Surrogate-model predictions

ML-HSE06 predicts that Ba on Ga's site next to Cu on Ga's site in cubic GaAs (remark: shallow levels aren't counted) has a E(0/-1) − E_VBM of 0.31 eV.
ML-estimated HSE06 predicts that the S_O substitutional defect paired with Hf on the Al sublattice at nearest-neighbour distance in alpha-Al2O3 (R-3c) (remark: shallow levels aren't counted) has a E(+2/+1) − E_VBM of 1.29 eV.
surrogate HSE06 gives one K atom in place of a host Ga atom paired with Ti occupying one Ga site at nearest-neighbour distance in wurtzite GaN (remark: shallow levels aren't counted) a +1/0 level, VBM-referenced of 0.7 eV.
ML-predicted HSE06 predicts that the Zn_Zr-F_i complex in monoclinic ZrO2 (remark: shallow levels aren't counted) has a ε(+1/0) referenced to the valence band edge of 0.39 eV.
estimated HSE06 gives the nearest-neighbour configuration of one P atom in place of a host Mo atom and a single Ga atom replacing Mo in bulk 2H-MoS2 (remark: shallow levels aren't counted) a -2/-3 level relative to the VBM of 1 eV.
surrogate HSE06 predicts that the complex formed by an interstitial vanadium atom and an interstitial hydrogen atom in MgO (remark: shallow levels aren't counted) has a (+2/+1) charge transition level above the VBM of 4.07 eV.
ML-estimated HSE06 gives a N interstitial beside Cu on the Al site in rhombohedral LaAlO3 (remark: shallow levels aren't counted) a (+3/+2) level measured from the valence band maximum of 0.59 eV.
surrogate HSE06 predicts that Ta on the Hf sublattice directly beside Mo substituting for Hf in monoclinic HfO2 (remark: shallow levels aren't counted) has a +3/+2 charge-state transition energy above the VBM of 2.4 eV.
ML-predicted HSE06 predicts that the Sb-on-Zn substitution immediately neighbouring one Si atom in place of a host Zn atom in zinc-blende ZnTe (remark: shallow levels aren't counted) has a ε(+3/+2) above the valence band maximum of 0.62 eV.
surrogate HSE06 gives P on the N sublattice and the Mn-on-Al substitution on neighbouring sites in w-AlN (remark: shallow levels aren't counted) a +2/+1 ionization level above the VBM of 1.01 eV.
surrogate HSE06 predicts that the Te_O-Zr_Be pair in α-BeO (remark: shallow levels aren't counted) has a E(+4/+3) − E_VBM of 0.64 eV.
estimated HSE06 gives one C atom in place of a host O atom directly beside the F-on-O substitution in C-type Sc2O3 (remark: shallow levels aren't counted) a transition level above valence band (0/-1) of 3.08 eV.
ML-estimated HSE06 predicts that Se substituting for P as a nearest neighbour of a vacancy on the Ga sublattice in zinc-blende GaP (F-43m) (remark: shallow levels aren't counted) has a 0/-1 ionization level above the VBM of 0.48 eV.
estimated HSE06 gives a nearest-neighbor pair of Zn substituting for Zr and substitutional C on the Zr sublattice in Hf0.5Zr0.5O2 in hafnia's polar orthorhombic form, with Hf and Zr in alternate (001) planes (remark: shallow levels aren't counted) a position of the +3/+2 level above the VBM of 0.39 eV.
ML-HSE06 predicts that an In atom occupying a Si site paired with an O atom occupying a C site in 4H-SiC (remark: shallow levels aren't counted) has a ε(+1/0) above the valence band maximum of 2.58 eV.
ML-predicted HSE06 predicts that a nearest-neighbor pair of Ti at a C site and Ru at a C site in diamond (C) (remark: shallow levels aren't counted) has a transition level for -1/-2 relative to the VBM of 4.91 eV.
ML-HSE06 gives the nearest-neighbour pair of a single Ag atom replacing Si and the C-on-Si substitution in α-quartz SiO2 (P3221) (remark: shallow levels aren't counted) a -2/-3 charge-state transition energy above the VBM of 4.47 eV.
ML-HSE06 predicts that the Na_Si-Cu_i pair in zinc-blende SiGe (an ordered alloy) (remark: shallow levels aren't counted) has a 0/-1 thermodynamic level (from VBM) of 0.45 eV.
ML-HSE06 gives a vacancy on the Ga sublattice paired with substitutional Sb on the In site at nearest-neighbour distance in In0.5Ga0.5As, with In and Ga in alternate (001) planes (the real alloy is mostly random) (remark: shallow levels aren't counted) a 0/-1 charge-state transition energy above the VBM of 0.18 eV.
estimated HSE06 predicts that the 1NN complex of a single Fe atom replacing Sr with Lu substituting for Sr in antiferrodistortive SrTiO3 (remark: shallow levels aren't counted) has a +1/0 level, VBM-referenced of 2.96 eV.
ML-HSE06 predicts that a Ga_La substitution next to Li replacing a La atom in hexagonal La2O3 (remark: shallow levels aren't counted) has a -2/-4 thermodynamic level (from VBM) of 4.55 eV.
estimated HSE06 predicts that the Sc_Ti substitutional defect paired with Cl at an interstitial site at nearest-neighbour distance in anatase TiO2 (remark: shallow levels aren't counted) has a +2/+1 ionization level above the VBM of 0.78 eV.
estimated HSE06 gives Ca at a B site next to La on the B site in BN (F-43m) (remark: shallow levels aren't counted) a 0/-1 level relative to the VBM of 1.95 eV.
ML-estimated HSE06 predicts that the Co_i-N_i pair in quartz-type GeO2 (remark: shallow levels aren't counted) has a +3/+2 level relative to the VBM of 0.87 eV.